Estimated by a model fitted to DFT

P63/mmc Nb2AlC(0001) on Fddd TiSi2(001)
functional: ML-predicted r2SCAN+rVV10
work of separation: 4.7 J/m²

MgCu2-type ScNi2(111)/cubic CaSe(100)
functional: ML-predicted r2SCAN+rVV10
remark: this method failed a lab check: work of separation
work of separation: 1.2 J/m²

hexagonal Pd2Ge(10-10)/m-LaVO4(001)
functional: ML-predicted r2SCAN+rVV10
remark: this method failed a lab check: work of separation
work of separation: 0.9 J/m²

hexagonal K3P(0001)/trigonal Ho2O2Se(0001)
functional: ML-predicted r2SCAN+rVV10
work of separation: 0.3 J/m²

Ti(0001) coating on VC(001)
functional: ML-predicted r2SCAN+rVV10
remark: this method has passed no lab check, and failed one on pairs that react
work of separation: 4.5 J/m²

face-centered cubic Rh(100)/cubic ZrRu(100)
functional: ML-predicted r2SCAN+rVV10
work of separation: 5.5 J/m²

monoclinic Ni3Sn4(001)/tetragonal Ta2B(001)
functional: ML-predicted r2SCAN+rVV10
work of separation: 3.8 J/m²

P-3m1 Ta2C(0001) on F-43m BN(111)B
functional: ML-predicted r2SCAN+rVV10
remark: this method failed a lab check: work of separation
work of separation: 3.1 J/m²

tetragonal Sr4P2O(001)/tetragonal BAsO4(100)
functional: ML-predicted r2SCAN+rVV10
work of separation: 0.7 J/m²

cubic AcH2(111)/cubic GaN(111)A
functional: ML-predicted r2SCAN+rVV10
remark: this method failed a lab check: work of separation
work of separation: 2.2 J/m²

Fm-3m Cu(111) on Fm-3m Ni(100)
functional: ML-predicted r2SCAN+rVV10
work of separation: 3.9 J/m²

hexagonal Pt2B(10-10)/orthorhombic Pd3Te2(021)
functional: ML-predicted r2SCAN+rVV10
work of separation: 2.3 J/m²

cubic ZnS(100)/cubic AlP(110)
functional: ML-predicted r2SCAN+rVV10
work of separation: 1.3 J/m²

monoclinic Sr2Ru3O10(10-1)/cubic AlP(110)
functional: ML-predicted r2SCAN+rVV10
remark: this method failed a lab check: work of separation
work of separation: 2.8 J/m²

F-43m ZnS(110) on Pm-3m Na3OCl(110)
functional: ML-predicted r2SCAN+rVV10
work of separation: 0.7 J/m²

orthorhombic RuB2(100)/cubic SiC2N4(111)
functional: ML-predicted r2SCAN+rVV10
remark: this method failed a lab check: work of separation
work of separation: 1.5 J/m²

high-temperature hexagonal BaAl2O4(0001)/chalcopyrite CuInTe2(001)
functional: ML-predicted r2SCAN+rVV10
work of separation: 0.5 J/m²

cubic RhSi(111)/rhombohedral CrGeTe3(0001)
functional: ML-predicted r2SCAN+rVV10
remark: this method failed a lab check: work of separation
work of separation: 1.6 J/m²

Pm-3m TiRu(110) on P4/mmm CoPt(100)
functional: ML-predicted r2SCAN+rVV10
work of separation: 4.7 J/m²

cubic Ar(100)/cubic ZnTe(110)
functional: ML-predicted r2SCAN+rVV10
work of separation: 0.1 J/m²

I-43d Y2C3(110) on Pm-3n Mo3Si(110)
functional: ML-predicted r2SCAN+rVV10
work of separation: 3.9 J/m²

monoclinic Pd5B2(100)/Co2Si-type Ni2Ge(001)
functional: ML-predicted r2SCAN+rVV10
work of separation: 3.5 J/m²

orthorhombic FeAl6(001)/hexagonal La(0001)
functional: ML-predicted r2SCAN+rVV10
work of separation: 2.6 J/m²

trigonal Sc2C(01-11)/monoclinic TaSe3(001)
functional: ML-predicted r2SCAN+rVV10
work of separation: 2.1 J/m²

Pnnm PtGe2(010) on Fm-3m Rb2Se(111)
functional: ML-predicted r2SCAN+rVV10
remark: this method failed a lab check: work of separation
work of separation: 0.4 J/m²

CrB-type NiB(010)/cubic SnF3(100)
functional: ML-predicted r2SCAN+rVV10
remark: this method failed a lab check: work of separation
work of separation: 0.5 J/m²

cubic Fe4N(110)/rhombohedral perovskite LaCuO3(01-12)
functional: ML-predicted r2SCAN+rVV10
work of separation: 5.2 J/m²

P63/mmc MoTe2(0001) on I41/amd ThSiO4(100)
functional: ML-predicted r2SCAN+rVV10
work of separation: 0.4 J/m²

tetragonal CuAl2(110)/rhombohedral RbHoSe2(10-14)
functional: ML-predicted r2SCAN+rVV10
remark: this method failed a lab check: work of separation
work of separation: 0.9 J/m²

Sc(0001) coating on Nb2O5(111)
functional: ML-predicted r2SCAN+rVV10
remark: this method failed a lab check: a work of adhesion's change between two substrates
work of separation: 3.6 J/m²

tetragonal BaNb4O6(001)/tetragonal KN3(001)
functional: ML-predicted r2SCAN+rVV10
remark: this method failed a lab check: work of separation
work of separation: 0.9 J/m²

Pnma NiSi(011) on P4/nmm Ta2Se(001)
functional: ML-predicted r2SCAN+rVV10
work of separation: 0.7 J/m²